Estimated by a model fitted to DFT

compound & theory & remark & result \\
\hline
Ta2AlC(0001) (P6_3/mmc) grown on Ru5Si3(100) (Pbam) & estimated r2SCAN+rVV10 & - & interface separation energy 5.57 J m-2 \\
MnPd(110) (P4/mmm) grown on Ir2Si(010) (Pnma) & estimated r2SCAN+rVV10 & - & interface separation energy 3.67 J m-2 \\
HgCdO2(11-1) (C2/m) grown on ScTaO4(010) (P2/c) & estimated r2SCAN+rVV10 & - & interface separation energy 1.26 J m-2 \\
Cr(110) on Pt-ended PtCoO2(0001) (delafossite structure) & estimated r2SCAN+rVV10 & this method has passed no lab check, and failed one on pairs that react & work of interfacial separation per unit area 6.51 J m-2 \\
Cmcm Zr3AlN(021) on Immm CsO(011) & estimated r2SCAN+rVV10 & this method failed a lab check: work of separation & interface separation energy 0.45 J m-2 \\
P21/c MoO2(10-1) on P-6m2 MoC(10-10) & estimated r2SCAN+rVV10 & - & interface separation energy 1.99 J m-2 \\
NbGa3(112) (I4/mmm) grown on SrSn2As2(0001) (R-3m) & estimated r2SCAN+rVV10 & - & interface separation energy 1.17 J m-2 \\
ScPt(110) (Pm-3m) grown on Pb2ZrTiO6(100) (I4mm) [perovskite (110)] & estimated r2SCAN+rVV10 & this method failed a lab check: work of separation & interface separation energy 2.52 J m-2 \\